an ML model of a learned potential predicts that amorphous 44.1Al₂O₃–25.4Y₂O₃–18.6SiO₂–11.9TiO₂ (mol%) has a mass per unit volume of 3.7 g cm⁻³.

an ML model of a learned potential gives a-Sn₃₀S₇₀ a mass per unit volume of 3.4 g cm⁻³.

an ML model of a learned potential gives a-Ge₄₁Ga₈Si₁₃Te₃₈ a mass per unit volume of 4.9 g cm⁻³.

an ML model of a learned potential predicts that amorphous 90.7SiO₂–9.3Y₂O₃ (mol%) has a mass per unit volume of 2.6 g cm⁻³.

an ML model of a learned potential predicts that a-Si₀.₉Ta₀.₁O₁.₀₄₆N₀.₆₆₉ has a mass per unit volume of 3.3 g cm⁻³.

an ML model of a learned potential predicts that amorphous 90SiO₂–10TiO₂ (mol%) has a mass per unit volume of 2.2 g cm⁻³.

an ML model of a learned potential predicts that amorphous 54La₂O₃–46Bi₂O₃ (mol%) has a mass per unit volume of 5.7 g cm⁻³.

an ML model of a learned potential gives amorphous 28.9Al₂O₃–57.7SiO₂–5.4La₂O₃–8.1TiO₂ (mol%) a mass per unit volume of 2.9 g cm⁻³.

an ML model of a learned potential gives amorphous Sb91Ga9 oxide a mass per unit volume of 4.4 g cm⁻³.

an ML model of a learned potential gives amorphous Ge₂₉Ga₇₁ alloy a mass per unit volume of 4.8 g cm⁻³.

an ML model of a learned potential gives a-Si₀.₆Ta₀.₂₉Ti₀.₁₁O₁.₄₀₅N₀.₄₉₄ a mass per unit volume of 4.2 g cm⁻³.

an ML model of a learned potential predicts that amorphous 78SiO₂–18.9Al₂O₃–3Ta₂O₅ (mol%) has a mass per unit volume of 2.6 g cm⁻³.

an ML model of a learned potential gives a-Si₀.₄₉Al₀.₄₆La₀.₀₅O₁.₄₄₉N₀.₁₉₈ a mass per unit volume of 2.9 g cm⁻³.

an ML model of a learned potential gives amorphous 30.7La₂O₃–39.2TiO₂–30.1SiO₂ (mol%) a mass per unit volume of 5.0 g cm⁻³.

an ML model of a learned potential predicts that amorphous Si85Al9La6 oxide has a mass per unit volume of 2.5 g cm⁻³.

an ML model of a learned potential gives amorphous Ge9S63Se28 a mass per unit volume of 2.7 g cm⁻³.

an ML model of a learned potential gives amorphous As32Ga10Si14Te44 a mass per unit volume of 4.8 g cm⁻³.

an ML model of a learned potential gives a-In₂₃Sb₁₉Se₅₈ a mass per unit volume of 5.3 g cm⁻³.

an ML model of a learned potential predicts that amorphous 59.7SiO₂–28.3MgO–4.7Ta₂O₅–7.3TiO₂ (mol%) has a mass per unit volume of 3.0 g cm⁻³.

an ML model of a learned potential predicts that a-Ga₃₂S₆₈ has a mass per unit volume of 2.9 g cm⁻³.

an ML model of a learned potential gives a-Sb₂₄Ge₇Te₄₇Se₂₂ a mass per unit volume of 5.5 g cm⁻³.

an ML model of a learned potential gives amorphous B64Si36 oxide a mass per unit volume of 2.2 g cm⁻³.

an ML model of a learned potential gives a-As₃₁Si₁₇Te₄₅Se₇ a mass per unit volume of 4.6 g cm⁻³.

an ML model of a learned potential predicts that amorphous Pd58Si42 oxynitride with 28% N has a mass per unit volume of 3.8 g cm⁻³.

an ML model of a learned potential predicts that amorphous S59Mg41 oxynitride with 40% N has a mass per unit volume of 3.2 g cm⁻³.

an ML model of a learned potential predicts that amorphous Ti54As46 oxide has a mass per unit volume of 3.9 g cm⁻³.

an ML model of a learned potential gives a-Si₀.₈₉Mg₀.₁₁O₁.₃₀₅N₀.₃₉ a mass per unit volume of 2.5 g cm⁻³.

an ML model of a learned potential gives amorphous Ge15Si4Te81 a mass per unit volume of 5.3 g cm⁻³.

an ML model of a learned potential gives amorphous 89.5GeO₂–10.5Sc₂O₃ (mol%) a mass per unit volume of 3.4 g cm⁻³.

an ML model of a learned potential gives amorphous 35.3La₂O₃–56.1SiO₂–8.6Al₂O₃ (mol%) a mass per unit volume of 4.6 g cm⁻³.

an ML model of a learned potential gives a-Si₀.₇₄Mg₀.₂₆O₁.₀₂N₀.₄₈ a mass per unit volume of 2.7 g cm⁻³.

an ML model of a learned potential gives amorphous Y62Si32La6 oxide a mass per unit volume of 4.5 g cm⁻³.